Formula, Method, Remark, Density ρ [g/cm^3]
amorphous Sn53Al28In19 oxide, ML-r²SCAN+rVV10, a learned potential made the glass, 5.93
Si0.91B0.09O1.422N0.355 glass, ML-r²SCAN+rVV10, a learned potential made the glass, 2.34
50.5Ta2O5–20.7Nb2O5–19.8ZrO2–9Y2O3 glass (mol%), ML-r²SCAN+rVV10, a learned potential made the glass, 6.46
Y13Te40Se47 glass, ML-r²SCAN+rVV10, a learned potential made the glass, 5.18